All results below come from a machine-learned surrogate that estimates what the named method would give; none is a calculation or measurement. Some random noise has been added.

Modelling the TixSi1−xO2 (x = 0.8)/SiGe (001) interface with one boron atom in an interstitial position (remark: an idealized interface; a learned potential made the glass) with surrogate r²SCAN, one finds that the interfacial segregation energy (energy at the preferred interface site, taking the semiconductor interior as zero) is -4.2 eV.
This section concerns an extra iron atom between lattice sites in the interfacial region of VGe2/Si (001) (remark: an idealized interface), whose interfacial dopant segregation energy in surrogate r²SCAN is -2.64 eV.
For a single boron interstitial at the ScNi2Ga/Ge (001) interface (remark: an idealized interface), the surrogate r²SCAN best-site segregation energy is -2.7 eV.
Next is the titanium interstitial in the interfacial region of Er/Si (001) (remark: an idealized interface), where surrogate r²SCAN puts the dopant segregation energy (positive if the dopant prefers the semiconductor interior to every interface site) at -1.6 eV.
What does surrogate r²SCAN give for the segregation energy of an interstitial tantalum atom in the interfacial region of La0.8Si0.2O1.6/Si (001) (remark: an idealized interface; a learned potential made the glass)? 0.5 eV.
Our surrogate r²SCAN estimate of the interfacial segregation energy for one zirconium atom in an interstitial position at the interface of Si (001) with an overlayer of Hf4CuSi4 (remark: an idealized interface) is -2.6 eV.
For a single bismuth atom replacing Si at an interface site in the Sb/Si (111) stack (remark: an idealized interface), the interfacial segregation energy at the surrogate r²SCAN level of theory is -1.6 eV.
If you need the segregation energy (dopant energy at the best interface site minus that inside the semiconductor) for vanadium at an interstitial site at the interface of Ge (001) with an overlayer of Hf (remark: an idealized interface), surrogate r²SCAN gives about -3.2 eV.
Within the surrogate r²SCAN approximation, the segregation energy (minimum dopant energy over interface sites minus its energy within the semiconductor) for the Pd2B (relaxed from COD 1511294)/Si (001) interface with substitutional beryllium on the Si site (remark: an idealized interface) takes the value -2.0 eV.
With exchange and correlation described by surrogate r²SCAN, the segregation energy (dopant energy at the best interface site minus that inside the semiconductor) for the Cu_i defect at the interface of NbGe2 on Si (110) (remark: an idealized interface) is -1.5 eV.
According to surrogate r²SCAN, the interfacial segregation energy (energy at the preferred interface site, taking the semiconductor interior as zero) for the Pb/Si (110) heterointerface hosting substitutional gallium on the Si site (remark: an idealized interface) equals about -1.1 eV.
The surrogate r²SCAN prediction for the interfacial segregation energy of the nitrogen-on-Si substitution located at the Si (111)/Ir boundary (remark: an idealized interface) is about -2.1 eV.
For Mg on Si (111) with zinc occupying one Si site at the interface (remark: an idealized interface), the segregation energy per atom (most stable interface position minus a position inside the semiconductor) expected from surrogate r²SCAN is -2.1 eV.
